Estimates for ideal, clean interfaces

formula  functional  interface separation energy [J/m2]
t-ZrO2(001) deposited on cubic zinc aluminate (100)  surrogate r²SCAN+rVV10  2.62